Estimated by a model fitted to DFT

Compound	Theory	Remark	Result
trigonal InSiTe3(0001)/hexagonal InN(0001)A interface	estimated r2SCAN+rVV10	-	work of separation per unit area 1.3 J/m²
orthorhombic CaTi2O4(001)/hexagonal Ru7B3(10-10) interface	estimated r2SCAN+rVV10	-	work of separation per unit area 2.9 J/m²
Fm-3m KBr(100) on P42/nmc ZrO2(100)	estimated r2SCAN+rVV10	-	work of separation per unit area 0.5 J/m²
Cmcm ZrGe2(010) on P63/mmc Nb4AlC3(0001)	estimated r2SCAN+rVV10	-	work of separation per unit area 4.4 J/m²
orthorhombic DyCl3(010)/tetragonal AgAlTe2(101) interface	estimated r2SCAN+rVV10	-	work of separation per unit area 0.2 J/m²
hexagonal WC(10-10)/hexagonal Ru(10-11) interface	estimated r2SCAN+rVV10	-	work of separation per unit area 5.4 J/m²
hexagonal Tl(10-10)/monoclinic TaSb2(001) interface	estimated r2SCAN+rVV10	-	work of separation per unit area 1.5 J/m²
cubic HoMg(110)/cubic Pb(111) interface	estimated r2SCAN+rVV10	-	work of separation per unit area 1.6 J/m²
tetragonal CdSiAs2(101)/hexagonal InN(11-20) interface	estimated r2SCAN+rVV10	-	work of separation per unit area 0.7 J/m²
WSi2(101) covered by CuZn(110)	estimated r2SCAN+rVV10	this method has passed no lab check, and failed one on pairs that react	interface separation energy 2.9 J/m²
tetragonal Ni2B(101)/tetragonal K2PdCl4(111) interface	estimated r2SCAN+rVV10	this method failed a lab check: work of separation	work of separation per unit area 1.2 J/m²
C-terminated W2C(110) covered by AgMg(110)	estimated r2SCAN+rVV10	this method has passed no lab check, and failed one on pairs that react	interface separation energy 2.2 J/m²
Al2SiO5(101) covered by NiAl(110)	estimated r2SCAN+rVV10	this method failed a lab check: a work of adhesion's change between two substrates	interface separation energy 0.9 J/m²
orthorhombic PtGe(001)/tetragonal ScVO4(101) interface	estimated r2SCAN+rVV10	this method failed a lab check: work of separation	work of separation per unit area 0.7 J/m²
monoclinic Gd3BiO3(100)/cubic GaP(100) interface	estimated r2SCAN+rVV10	-	work of separation per unit area 1.1 J/m²
cubic Al(100)/tetragonal BaMoO4(101) interface	estimated r2SCAN+rVV10	this method failed a lab check: work of separation	work of separation per unit area 0.6 J/m²